Surrogate-model predictions for materials that may not exist (not calculations):

Calculations on CuTa3O8 (P2_1/c) with ML-DFT (r2SCAN) yield a ferromagnetic stabilization energy relative to the lowest competing magnetic order of -2 meV per magnetic atom.
With ML-r2SCAN+U, we obtain for Gd2LuSbO6 (Pnma) a ferromagnetic stabilization energy relative to the lowest competing magnetic order of -3 meV per magnetic atom.
With ML-hybrid DFT (HSE06), we obtain for Gd3LuCaSi3O13 (P6_3) a ferromagnetic stabilization energy relative to the lowest competing magnetic order of 0 meV per magnetic atom.
With ML-r2SCAN+U, we obtain for Bi2ZnMnO6 (P4mm) a ferromagnetic stabilization energy relative to the lowest competing magnetic order of -5 meV per magnetic atom.
Calculations on CdCo7Pd4Se2S14 (Imma) with ML-HSE06+D3 yield a ferromagnetic stabilization energy relative to the lowest competing magnetic order of -1 meV per magnetic atom.
Calculations on Sr4GdZr11O16 (P1) with ML-DFT (r2SCAN) yield a ferromagnetic stabilization energy relative to the lowest competing magnetic order of -2 meV per magnetic atom.
Calculations on Ni2VPdO6 (P-6m2) with ML-r2SCAN+U yield a ferromagnetic stabilization energy relative to the lowest competing magnetic order of -17 meV per magnetic atom.
With ML-DFT (r2SCAN), we obtain for HfLa3Fe4Ge2Si2 (Pmm2) a ferromagnetic stabilization energy relative to the lowest competing magnetic order of -28 meV per magnetic atom.